Learned estimates of DFT results for possibly hypothetical materials (not calculations)

Calculations on orthorhombic Cs₂CdCl₂F₂ in Pnnm, No. 58 with ML-r2SCAN meta-GGA yield an electron effective mass of 0.51 m_0. With ML-r2SCAN+rVV10, we obtain for monoclinic AgGdTl₂Br₆ in C2, No. 5 an estimated bandgap energy of 2.57 eV. Calculations on orthorhombic KBa₂NbO₄(O₂) in Pnma, No. 62 with ML-HSE06 hybrid DFT yield an estimated bandgap energy of 4.42 eV. Calculations on a Pd₂Ge contact to 4H-SiC(000-1) with ML-r2SCAN with HSE06 band edges (remark: this method failed a lab check) yield an n-type barrier height of 1.13 eV. With an ML model of the study of adsorption in HSE06+D4 (starting from r2SCAN+rVV10's structures), we obtain for the (111) facet of cubic Ba₂AuSe in Fm-3m, No. 225 an E_ads(S) from HSE06+D4 of -2.22 eV. With ML-G0W0 with spin-orbit coupling, we obtain for orthorhombic Rb₆Ta₂TeS₇ in Pnma, No. 62 an estimated bandgap energy of 3.96 eV. Calculations on a dilute Zr solute in Sn in I41/amd with ML-r2SCAN meta-GGA yield an E_sol relative to the pure solute element of 0.24 eV. Calculations on the (0001) facet of trigonal Hf₉Hg₂Sb in P-3c1, No. 165 with ML-r2SCAN meta-GGA yield a surface energy of 1.60 J/m2. With ML-DFT (PBEsol), we obtain for the (221) facet of tetragonal Zr₂ScSi₂ in P4/mbm, No. 127 a workfunction of 3.78 eV. With ML-r2SCAN+rVV10, we obtain for amorphous Ta66Zr34 oxide (remark: a learned potential made the glass) a mass density ρm of 7.04 g/cc. Calculations on a-Ge₀.₄₆Sb₀.₃₁Se₀.₂₃ with ML-r2SCAN+D3 (remark: a learned potential made the glass) yield an estimated band gap Eg excluding band-tail states of 1.09 eV. Calculations on Cu₀.₈₅Ni₀.₀₈B₀.₀₇ metallic glass with ML-r2SCAN meta-GGA (remark: a learned potential made the glass) yield a mass density ρm of 8.63 g/cc.